Properties predicted by machine learning for possibly hypothetical materials (not first-principles results).

When ordered Na3YI2Br5.5Cl0.5 [P-1] is calculated with ML-r2SCAN meta-GGA, the ε_elec from r2SCAN is 3.47.

We ran ML-r2SCAN meta-GGA on K2HgO2 [I4/mmm] and found that its ε_elec from r2SCAN is 2.99.

When AgPS4 [P-1] is calculated with ML-r2SCAN meta-GGA, the ε_elec from r2SCAN is 6.92.

When YBi2O4Cl [P4/mmm] is calculated with ML-r2SCAN meta-GGA, the high-frequency dielectric constant is 5.07.

We ran ML-r2SCAN meta-GGA on Sr2MgSi2O7 [P21/c] and found that its high-frequency dielectric constant is 2.73.

We ran ML-HSE06 hybrid DFT on SrCu2F8 [I422] and found that its high-frequency dielectric constant is 2.28.

When DySe2 [C2/m] is calculated with ML-r2SCAN meta-GGA, the high-frequency dielectric constant is 8.01.

When Be3WN4 [I-42m] is calculated with ML-r2SCAN meta-GGA, the ε_elec from r2SCAN is 5.75.

We ran ML-r2SCAN meta-GGA on Cs2TiF6 [P-3m1] and found that its high-frequency dielectric constant is 2.34.

When Ba2Bi2Te3S2 [Pna2_1] is calculated with ML-r2SCAN meta-GGA, the ε_elec from r2SCAN is 10.9.

We ran ML-r2SCAN+U and HSE06 on CoGaBr5 [C2/c] and found that its high-frequency dielectric constant is 3.41.

When Ca10Ta2V3Mo2W3O30 [P-1] is calculated with ML-HSE06 hybrid DFT, the high-frequency dielectric constant is 5.54.

We ran ML-HSE06 hybrid DFT on Mg2CoO4 [Imma] and found that its high-frequency dielectric constant is 4.51.

We ran ML-HSE06 hybrid DFT on HgBeSe2 [Pnna] and found that its high-frequency dielectric constant is 7.13.

When GaThTe3 [R-3] is calculated with ML-r2SCAN and r2SCAN+rVV10, the high-frequency dielectric constant is 10.1.

We ran ML-HSE06, on the structure from r2SCAN+rVV10 on CaGa2SiSe6 [P1] and found that its HSE06 electronic dielectric constant is 5.86.

When Cd2P2Se6 [R-3] is calculated with ML-r2SCAN and r2SCAN+rVV10, the high-frequency dielectric constant is 7.19.

When LuBiO4 [I4_1/a] is calculated with ML-HSE06 hybrid DFT, the high-frequency dielectric constant is 5.09.

When Ba3Al4O9 [P-1] is calculated with ML-HSE06, on the structure from r2SCAN+U, the high-frequency dielectric constant is 2.83.

When LiAc2AgO4 [P2_1] is calculated with ML-r2SCAN meta-GGA, the high-frequency dielectric constant is 4.40.

When Ca2TiO(AsO4)2 [Cc] is calculated with ML-r2SCAN meta-GGA, the high-frequency dielectric constant is 3.80.

When Na3Sb [Fm-3m] is calculated with ML-r2SCAN and r2SCAN+rVV10, the high-frequency dielectric constant is 8.1.

When CdSnMo2O6 [R3] is calculated with ML-r2SCAN+U and HSE06, the high-frequency dielectric constant is 5.21.

When NaCaPaO4 [Imma] is calculated with ML-r2SCAN meta-GGA, the ε_elec from r2SCAN is 3.35.